Machine-learning estimates, not calculations

4H-silicon carbide, F replacing Si neighboring N replacing Si | ML-predicted hybrid DFT (HSE06) (remark: shallow levels aren't counted) | (+1/+2) double donor level above the valence band: 1.35 eV
GaN (P63mc), I migration by the interstitial mechanism, wurtzite, charge +1 | ML-DFT (r2SCAN) | migration barrier: 1.16 eV
bixbyite indium(III) oxide (Ia3̄), Al replacing In neighboring the Cu interstitial | estimated hybrid DFT (HSE06) | binding energy Eb (isolated defects minus complex) for EF at the CBM: 0.42 eV
rhombohedral LaAlO3 (R-3c), As on La's site next to Zr on La's site | ML-hybrid DFT (HSE06) | binding energy Eb (isolated defects minus complex) for (As_La–Zr_La)′ formed from As_La′′ + Zr_La•: 0.64 eV
2H-MoS2 (P63/mmc), Ag on Mo's site next to Y on Mo's site | ML-hybrid DFT (HSE06) (remark: shallow levels aren't counted) | (-1/0) acceptor level above the valence band: 0.15 eV
tetragonal rutile stannic oxide, Sb replacing Sn neighboring Ti replacing Sn | ML-predicted hybrid DFT (HSE06) | binding energy Eb (isolated defects minus complex) for neutral defects: 0.08 eV
monoclinic zirconium dioxide (P2₁/c), C replacing O neighboring In replacing Zr | surrogate hybrid DFT (HSE06) | binding energy Eb (isolated defects minus complex) for neutral defects: 3.12 eV
MgO (Fm-3m), Ti migration by the vacancy mechanism, rock-salt, on Mg's site, paired with a vacancy of Mg, charge -1 | ML-estimated hybrid DFT (HSE06) | migration barrier: 2.83 eV
monoclinic gallium(III) oxide, Mo replacing Ga neighboring Ti replacing Ga | surrogate hybrid DFT (HSE06) | binding energy Eb (isolated defects minus complex) for (Mo_Ga–Ti_Ga)•••• formed from Mo_Ga••• + Ti_Ga•: -1 eV
polar orthorhombic hafnia (Pca2₁), Ru diffusing interstitially, charge state +4 | surrogate DFT (r2SCAN) | migration barrier: 3.08 eV
hexagonal lanthana, Mo replacing La neighboring N replacing O | ML-estimated hybrid DFT (HSE06) (remark: shallow levels aren't counted) | (+1/+2) double donor level above the valence band: 2.51 eV
C-type yttria, C replacing O neighboring an O-site vacancy | surrogate hybrid DFT (HSE06) (remark: shallow levels aren't counted) | (0/+1) donor level above the valence band: 3.03 eV